Machine-learning estimates for possibly hypothetical materials (not simulated directly).

compound, space group, functional, volume [Å^3/atom]
SrCuGa5, #215, ML-r²SCAN, 19.4